Output of a DFT surrogate for real and hypothetical materials

Calculations on monolayer HfS2 on NiTe2 with ML-r²SCAN+rVV10 with HSE06 band edges (remark: this method failed a lab check) yield an electron barrier height of 0.28 eV.
Calculations on Ag₂NiSiS₄ in I-42m, no. 121 with ML-r2SCAN meta-GGA yield an isotopically pure average lattice thermal conductivity at room temperature (r2SCAN, BTE) of 1.05 W/mK.
Calculations on Cr₃(PO₄)₂ in P2₁/c, no. 14 with ML-r²SCAN+U yield a formation energy of -2.33 eV per atom.
With ML-r²SCAN+rVV10, we obtain for the TlRuOCl₄ (201) surface in C2/m, no. 12 a surface energy per unit area of 0.25 J/m2.